# Properties predicted by machine learning

ML-r²SCAN+U+rVV10 run on F5K2Ni [P212121] finished: valence-band hole effective mass = 10.9 mₑ